Surrogate-model predictions

Cu(001) on PbWO4(101) (scheelite structure)
functional: surrogate r2SCAN+rVV10
remark: this method failed a lab check: a work of adhesion's change between two substrates
interfacial work of separation: 0.72 J m⁻²

AgSbF6(100)/Tl2PtCl6(100) stack
functional: surrogate r2SCAN+rVV10
interfacial work of separation: 0.34 J m⁻²

Tm(0001)/Ni2In3(0001) stack
functional: surrogate r2SCAN+rVV10
interfacial work of separation: 2.88 J m⁻²

Rh(111)/SrSe(100) stack
functional: surrogate r2SCAN+rVV10
remark: this method failed a lab check: work of separation
interfacial work of separation: 1.42 J m⁻²

P213 RhSi(111) on R-3m YOF(01-12)
functional: surrogate r2SCAN+rVV10
remark: this method failed a lab check: work of separation
interfacial work of separation: 1.33 J m⁻²

bcc W(111)/Sn2S3(001) stack
functional: surrogate r2SCAN+rVV10
remark: this method failed a lab check: work of separation
interfacial work of separation: 2.86 J m⁻²

Au(001) bonded to scheelite-type BaWO4(001)
functional: surrogate r2SCAN+rVV10
remark: this method failed a lab check: a work of adhesion's change between two substrates
interfacial work of separation: 0.54 J m⁻²

Cu(110)/monoclinic BiVO4(010) stack
functional: surrogate r2SCAN+rVV10
remark: this method failed a lab check: work of separation
interfacial work of separation: 1.25 J m⁻²

Pt2Ge(10-10)/YIr2(100) stack
functional: surrogate r2SCAN+rVV10
interfacial work of separation: 3.43 J m⁻²

Fm-3m CoSi2(111) on P-3m1 PtSe2(0001)
functional: surrogate r2SCAN+rVV10
interfacial work of separation: 0.93 J m⁻²

Cu(001) bonded to Zr-ended orthorhombic perovskite-type SrZrO3(101)
functional: surrogate r2SCAN+rVV10
remark: this method failed a lab check: a work of adhesion's change between two substrates
interfacial work of separation: 1.32 J m⁻²

NbP(001)/CoSi(100) stack
functional: surrogate r2SCAN+rVV10
interfacial work of separation: 4.22 J m⁻²

NbSe2(0001)/MgTiO3(0001) stack
functional: surrogate r2SCAN+rVV10
remark: this method failed a lab check: work of separation
interfacial work of separation: 0.53 J m⁻²

Fm-3m NiO(100) on R-3m B6P(10-11)
functional: surrogate r2SCAN+rVV10
interfacial work of separation: 1.39 J m⁻²

Hf3Te2(001)/Pd4Se(100) stack
functional: surrogate r2SCAN+rVV10
interfacial work of separation: 1.46 J m⁻²

Au(001) bonded to S-ended 211 MAX-type Ti2SC(0001)
functional: surrogate r2SCAN+rVV10
remark: this method has passed no lab check, and failed one on pairs that react
interfacial work of separation: 1.33 J m⁻²

P-6m2 WN(10-10) on Pm-3m CoGa(111)
functional: surrogate r2SCAN+rVV10
interfacial work of separation: 3.14 J m⁻²

I-42m Ag2BaGeS4(001) on Pm-3m SrZrO3(100)
functional: surrogate r2SCAN+rVV10
interfacial work of separation: 0.65 J m⁻²

TbZn(110)/Co2MnSi(111) stack
functional: surrogate r2SCAN+rVV10
interfacial work of separation: 3.71 J m⁻²

CaTiO3(100)/BaSb2O6(10-11) stack
functional: surrogate r2SCAN+rVV10
interfacial work of separation: 0.94 J m⁻²

MgAu(110)/TaP(001) stack
functional: surrogate r2SCAN+rVV10
interfacial work of separation: 3.15 J m⁻²

BaPd(111)/Ta3N5(001) stack
functional: surrogate r2SCAN+rVV10
remark: this method failed a lab check: work of separation
interfacial work of separation: 2.03 J m⁻²

Mo(110) bonded to ZrO2(−111) (baddeleyite type)
functional: surrogate r2SCAN+rVV10
remark: this method failed a lab check: a work of adhesion's change between two substrates
interfacial work of separation: 1.82 J m⁻²

P63/mmc Mg(10-11) on Pm-3m VRh3(100)
functional: surrogate r2SCAN+rVV10
interfacial work of separation: 3.25 J m⁻²